According to ML-r2SCAN+rVV10, C10H16Cl2N4 (space group P2_1) has an energy distance from the lowest conduction band to the next of 0.0 eV.
According to ML-DFT-HSE06, CaTl2As2 (space group P6_3/mmc) has a net magnetization of 0.00 Bohr magnetons per atom.
According to ML-DFT-r2SCAN, Ca4PdSn3 (space group Pmm2) has a volume-normalised absorption cross-section of a small spherical particle in water over 400–700 nm of 20 μm²/μm³.
According to ML-DFT-r2SCAN, Ho2V5PSe5 (space group Pmmn) has an E_coh per atom of 5.0 eV/atom.
According to ML-DFT-r2SCAN, Ba2AuGa4Al3 (space group P-4m2) has a universal anisotropy index (5G_V/G_R + K_V/K_R − 6) of 0.20.
At the ML-r2SCAN+rVV10 level, Al2TeS2 (space group Cc) shows a pressure derivative of the band gap of -50 meV/GPa.
According to ML-DFT-r2SCAN, Ni2GaSb (space group P-6m2) has a real relative permittivity (n² − k²) at 633 nm of -3.
According to ML-DFT-r2SCAN, Cr2Co5GeB2 (space group P4/mbm) has a spin polarisation of the current of 61 %.
At the ML-DFT-r2SCAN level, La6Y5Ga6Ir3Pt2 (space group P-1) shows a width of the energy range where the principal components of Re ε differ in sign of 0.00 eV.
At the ML-DFT-r2SCAN level, Nb2ReRhAu2 (space group P4mm) shows an energy of the lowest non-ferromagnetic order relative to the ferromagnetic state of -1 meV per magnetic atom.
At the ML-DFT-r2SCAN level, NbWSi (space group P-62m) shows a bulk/shear modulus ratio of 1.9.
According to ML-DFT-r2SCAN, SnMg2Ag4 (space group Immm) has a volumetric mass density of 7.4 g cm⁻³.
According to ML-r2SCAN+rVV10, SbAs3S6 (space group P2_1/m) has an energy distance from the lowest conduction band to the next of 0.1 eV.
According to ML-r2SCAN+U, Ca2CrTaO6 (space group C2/m) (at 300 K) has a lattice thermal conductivity at a grain size of 100 nm of 5 W/(m·K).
At the ML-r2SCAN+rVV10 shifted to the HSE06 gap level, Cs2Sc2In2GeTe8 (space group Pnma) shows a birefringence at 589 nm of 0.6.
At the ML-DFT-PBEsol level, VWAs (space group P-6m2) shows an abs(P(E_F)) of 3 %.